README: all listed values are machine-learned estimates of what the stated method would give and should not be cited as calculations or measurements. Some random noise has been added.

The association energy (energy released on pairing, with all species neutral) that estimated HSE06 assigns to a complex of the Zr-on-Si substitution and an extra Hf atom between lattice sites at nearest-neighbour separation in silicon is 1.45 eV.
Using estimated r2SCAN+rVV10, we find that the relaxed film-substrate work of separation for Mg(0001) on Ti-ended 211 MAX-type Ti2GaC(0001) with C at a coverage of 1.14 ML where the two meet (remark: this method has passed no lab check, and failed one on pairs that react) is 2.4 J/m².
In the estimated HSE06 description of interstitial Mo and the Ga_Hf substitutional defect on neighbouring sites in HfSiO4 (I41/amd), the pairing energy (isolated neutral defects minus neutral pair, positive if bound) is 6.68 eV.
For the relaxed separation work (lower of the values for leaving the impurity on the film or on the substrate) of the Sn(100)/Co-ended FeSi-type CoSi(111) stack with 0.43 ML of H between the layers (remark: this method has passed no lab check, and failed one on pairs that react), estimated r2SCAN+rVV10 yields 1.3 J/m².
